Machine-learning estimates, not calculations

monoclinic Pt3Si(110) on top of orthorhombic AuSn4(110) was studied in ML-r2SCAN+rVV10, where its work of separation equals 2.1 J/m².

cubic MgAu(111) on top of tetragonal TiH2(101) was studied in ML-r2SCAN+rVV10, where its work of separation equals 1.5 J/m².

Within ML-r2SCAN+rVV10, fcc Au(111) on top of orthorhombic Mo2C(111) is found to have a work of separation of 3.1 J/m².

Within ML-r2SCAN+rVV10, hexagonal Cd(10-10) on top of CdSb-type ZnAs(010) (remark: this method failed a lab check: work of separation) is found to have a work of separation of 1 J/m².

Within ML-r2SCAN+rVV10, monoclinic As2S3(010) on top of tetragonal AlInAs2(112) [zincblende (110)] is found to have a work of separation of 0.4 J/m².

hexagonal Nb5N6(10-10) on top of CaCu5-type ThIr5(10-10) was studied in ML-r2SCAN+rVV10, where its work of separation equals 3.6 J/m².

Within ML-r2SCAN+rVV10, cubic NiAl(111) on top of CsCl-type TmTl(111) is found to have a work of separation of 2.9 J/m².

Within ML-r2SCAN+rVV10, rhombohedral Bi3Se4(0001) on top of tetragonal MoSi2(001) is found to have a work of separation of 1 J/m².

pyroxene-type BiGaO3(010) on top of rhombohedral ZnPtF6(01-12) was studied in ML-r2SCAN+rVV10, where its work of separation equals 0.4 J/m².

P4/mmm CuAu(101) on P3221 SiO2(10-11) was studied in ML-r2SCAN+rVV10 (remark: this method failed a lab check: work of separation), where its work of separation equals 1.7 J/m².

Within ML-r2SCAN+rVV10, hexagonal Tc(0001) on top of body-centered tetragonal In(001) is found to have a work of separation of 2.7 J/m².

C15 NdMg2(111) on top of B2 HoRh(111) was studied in ML-r2SCAN+rVV10, where its work of separation equals 2.8 J/m².

cubic BaF2(110) on top of cubic PbS(110) was studied in ML-r2SCAN+rVV10, where its work of separation equals 0.5 J/m².

a film of Zr(0001) on KCl(001) was studied in ML-r2SCAN+rVV10 (remark: this method failed a lab check: a work of adhesion's change between two substrates), where its work of separation equals 0.6 J/m².

Within ML-r2SCAN+rVV10, tetragonal ZrSiS(001) on top of orthorhombic Rb2Se3(010) (remark: this method failed a lab check: work of separation) is found to have a work of separation of 0.3 J/m².

tetragonal NbPd3(112) on top of AlB2-type ThNi2(0001) was studied in ML-r2SCAN+rVV10, where its work of separation equals 3.9 J/m².

Within ML-r2SCAN+rVV10, hexagonal TiSe(10-10) on top of L10 NbIr(101) is found to have a work of separation of 2.4 J/m².

Within ML-r2SCAN+rVV10, fcc Cu(111) on top of anti-ThCr2Si2-type La2BiO2(101) is found to have a work of separation of 1.5 J/m².

a film of Sc(0001) on MgWO4(010) was studied in ML-r2SCAN+rVV10 (remark: this method failed a lab check: a work of adhesion's change between two substrates), where its work of separation equals 2.8 J/m².

Within ML-r2SCAN+rVV10, orthorhombic Ag2BaSnS4(001) on top of monoclinic Zn3Mo2O9(101) is found to have a work of separation of 0.5 J/m².

orthorhombic Ru2Si(010) on top of chalcopyrite CuBS2(101) was studied in ML-r2SCAN+rVV10 (remark: this method failed a lab check: work of separation), where its work of separation equals 2.1 J/m².

Within ML-r2SCAN+rVV10, X1-La2SiO5(100) on top of cubic NaF(100) is found to have a work of separation of 0.7 J/m².

tetragonal Ta5Ge3(110) on top of CsCl-type TbZn(111) was studied in ML-r2SCAN+rVV10, where its work of separation equals 3.3 J/m².

Fd-3m LuRh2(100) on Immm Nb3B4(001) was studied in ML-r2SCAN+rVV10, where its work of separation equals 4.7 J/m².